Surrogate-model predictions

Compound  Theory  Remark  W_sep [J m-2]
KYS2(0001) on top of SrMg2Bi2(0001)  ML-predicted r²SCAN+rVV10  -  0.51
wolframite-structured ZnWO4(010)/Sr(111) interface  ML-predicted r²SCAN+rVV10  this method failed a lab check: a work of adhesion's change between two substrates  1.63
Cd(0001) on top of NiAl(111)  ML-predicted r²SCAN+rVV10  -  2.29
ScAl3(100) on top of InAs(100)  ML-predicted r²SCAN+rVV10  this method failed a lab check: work of separation  1.76
R-3m PdCoO2(0001) on I4/mcm CuAl2(110)  ML-predicted r²SCAN+rVV10  -  5.65
Fd-3m ZrMo2(100) on P43212 SiO2(001)  ML-predicted r²SCAN+rVV10  this method failed a lab check: work of separation  3.39
Co2FeAl(110) on top of OsAs2(010)  ML-predicted r²SCAN+rVV10  this method failed a lab check: work of separation  2.98
YF3(101) on top of YI3(0001)  ML-predicted r²SCAN+rVV10  -  0.19
RbN3(100) on top of KNdS2(0001)  ML-predicted r²SCAN+rVV10  -  0.29
Pm-3m ScPt(110) on Pm-3n V3Ge(100)  ML-predicted r²SCAN+rVV10  -  3.33
R-3m PtTe(0001) on P4mm BaTiO3(110)  ML-predicted r²SCAN+rVV10  this method failed a lab check: work of separation  0.38
TbHg(100) on top of ThGe(100)  ML-predicted r²SCAN+rVV10  -  2.06
TiW(110) [bcc (110)] on top of Ir2Si(010)  ML-predicted r²SCAN+rVV10  -  6.03
Sn-terminated orthorhombic perovskite-structured SrSnO3(010)/Ta(110) interface  ML-predicted r²SCAN+rVV10  this method failed a lab check: a work of adhesion's change between two substrates  3.89
P21/c TlAsS2(001) on I-42d ZnSnAs2(100)  ML-predicted r²SCAN+rVV10  -  0.55
Cs2PtCl6(100) on top of Cd2GeAs4(001)  ML-predicted r²SCAN+rVV10  -  0.18